Within ML-DFT-r2SCAN, NiAu2Zn5 [I4/mmm] is found to have a plasma frequency of 7.56 eV.